Throughout this document, values are a machine-learned model's estimates of what the named functional would produce, not calculations or measurements. Some random noise has been added.

If you need the binding energy (separated minus paired, all defects neutral) for a complex of substitutional Al and one Cl atom in place of a host Si atom at nearest-neighbour separation in Si (Fd-3m), ML-HSE06 gives 2.2 eV.
When a single W atom replacing Ge and a single Na interstitial in adjacent positions in the rutile GeO2 lattice is treated with ML-HSE06, the binding energy (cost of moving the two defects far apart, all species neutral) is about 2.61 eV.
Result for bixbyite Y2O3 with Si at a site normally held by Y sitting right next to a single F atom replacing O, ML-HSE06 level, binding energy (drop in energy from two distant neutral defects to one neutral pair): about 0.98 eV.
The interface segregation energy obtained with ML-r2SCAN for one Mo atom in an interstitial position at the junction of VPt (relaxed from COD 1538690) and SiGe(110) (remark: an idealized interface) is -1.9 eV.
As for Co(0001) on TiO2(100) (rutile structure) with O at a coverage of 1/2 ML between them (remark: this method failed a lab check: a work of adhesion's change between two substrates), the relaxed film-substrate work of separation with ML-r2SCAN+rVV10 comes out at about 0.4 J/m2.
The ML-r2SCAN result for the relaxed separation work of the Ta(110)-on-LiYF4(101) (scheelite structure) interface carrying 4.4 N atoms per square nanometre (remark: not checked against measurements) is 0.49 J/m².
For the interface segregation energy of N at a site normally held by Si at the Si(001) face beneath a layer of Pd2As (remark: an idealized interface), ML-r2SCAN yields -2.1 eV.
The trap binding energy (last interstitial only, all species neutral, positive if trapped) for the defect in Si (Fd-3m) made by adding an extra Zn atom between lattice sites to a vacancy with one B on neighbouring lattice sites, according to ML-HSE06, is about 4.90 eV.
If you need the complex binding energy (sum of the two neutral formation energies minus that of the neutral pair) for the In monovacancy directly beside W at a site normally held by In in InGaZnO4 (P2/m), ML-HSE06 gives 3.5 eV.
The ML-r2SCAN value of the best-site segregation energy (interface minus semiconductor interior) for the VGe2/Si(111) heterointerface hosting B occupying one Si site (remark: an idealized interface) is -1.2 eV.
